Machine-learning estimates, not calculations

Within ML-estimated HSE06, a substitutional Ag impurity neighboring a substitutional Be impurity in silicon is found to have an association energy for neutral pair from neutral constituents (energy cost of separating the pair) of 1.96 eV.
Within surrogate HSE06, an Ag substitutional on C neighboring a P substitutional on Si in beta-silicon carbide is found to have an association energy for Fermi energy at the conduction band edge (energy cost of separating the pair) of 2.34 eV.